Approximate values: calculated results with some random noise added.

If you need the pairing energy (> 0 is attractive) for E_F at the CBM for interstitial fluorine next to a substitutional boron atom in diamond-cubic germanium (Fd-3m), approximate HSE06 gives about 0.18 eV.
In the case of InAlAs (In fraction 0.5)/Al0.25Ga0.75As0.5Sb0.5, pseudomorphic on InP(001), the barrier height for electrons going from In0.5Al0.5As to Al0.25Ga0.75As0.5Sb0.5 from approximate HSE06 + spin-orbit coupling is 0.14 eV.
Q: What is the approximate HSE06 E_rel of an interstitial in the GaAs interior vs. the main interface site for H_i at the AlAs/GaAs(001) heterointerface (1.56×10¹⁴ atoms/cm²) (remark: a nearly equal site gives another shift)? A: about 0.14 eV.
Turning to the interface between In0.5Al0.5As and the In0.5Ga0.5As(001) substrate, the approximate HSE06 barrier height for holes going from In0.5Al0.5As to In0.5Ga0.5As amounts to about -0.31 eV.
Entry for Al0.3125Ga0.6875N/Al0.4375Ga0.5625N on GaN(0001): approximate HSE06 + spin-orbit coupling barrier height for electrons going from Al0.3125Ga0.6875N to Al0.4375Ga0.5625N = 0.4 eV.
For the shift in the Schottky barrier for electrons for silicon contacted by amorphous Zr0.50Si0.50 (sample 1) with In in place of Si at site 3 of plane 2 (4 neighboring Si atoms), the approximate r2SCAN (VASP, relaxed) value is about 0.1 eV.
Q: What is the approximate r2SCAN change in the band offsets of In0.5Ga0.5P relative to GaAs for substitutional Bi on the As or P site at the In0.5Ga0.5P/GaAs(001) heterointerface (1.56×10¹⁴ atoms/cm²)? A: -0.01 eV.
The approximate HSE06 barrier to migration along the (0 0 1) plane for Ge migration by the vacancy mechanism in Al2O3 (R-3c, corundum, on Al's site, paired with a vacancy of Al, charge -2) is 2.74 eV.
Note on Ag on Cd's site next to As on Te's site in zinc-blende CdTe (F-43m): pairing energy (> 0 is attractive) for Ag_Cd⁰ + As_Te⁻¹ -> (Ag_Cd–As_Te)⁻¹ with approximate HSE06 is about 0.58 eV.
With the approximate r2SCAN functional, the highest solute-jump saddle-point energy E_sp for titanium-vacancy-assisted migration of titanium-site zirconium in C54 titanium disilicide (Fddd) works out to about 4.54 eV.
For an oxygen substitutional on nitrogen next to a carbon substitutional on silicon in β-trisilicon tetranitride (remark: the host may rearrange around O_N(0)), the approximate HSE06 pairing energy (> 0 is attractive) for neutral defects is 2.84 eV.
If you need the pairing energy (> 0 is attractive) for neutral defects for interstitial fluorine next to a boron substitutional on germanium in zinc blende GeSi (F-43m, modeled as an ordered alloy) (remark: B_Ge–F_i(0) can rearrange into a lower defect; B_Ge–F_i can rearrange into a lower defect; F_i can rearrange into a lower defect), approximate HSE06 gives 1.2 eV.
For Ga on Hf's site next to Mg on Hf's site in HfZrO4 (Pc, an ordered alloy) (remark: some electrons of Ga_Hf–Mg_Hf(-5) may be the host's own; Ga_Hf–Mg_Hf(-5) may not be converged; the host may rearrange around Ga_Hf–Mg_Hf(-5)), the ε(-5/-3) − E_v expected from approximate HSE06 is 5.6 eV.
Our approximate r2SCAN estimate of the energy to transfer the dopant from the Al0.5Ga0.5As interior to the interface for Sc in place of Al or Ga at the interface of Al0.5Ga0.5As on GaAs(001) (1.56×10¹⁴ per cm²) is about 0.0 eV.
Estimated pairing energy (> 0 is attractive) for neutral defects for Ge on Ga's site next to Hf on Ga's site in beta-Ga2O3 (C2/m) (approximate HSE06): -1.00 eV.
Within the approximate r2SCAN approximation, the energy of segregation from the silicon interior to the interface for Cl in an interfacial interstitial site of the Ge-on-Si(110) heterostructure (1.59×10¹⁴ atoms/cm²) (remark: another sort of site lies lower) takes the value -0.09 eV.
In the approximate r2SCAN+rVV10 with HSE06 band edges description of Au2O3(010) on an InGaSb2(100) [zincblende (110)] substrate, the barrier height for electrons going from InGaSb2 to Au2O3 is about 1.2 eV.
Approximate r2SCAN+rVV10 with HSE06 band edges predicts the barrier height for holes going from SrCaSi to BP for SrCaSi(100) on a BP(110) substrate to be about 1.42 eV.
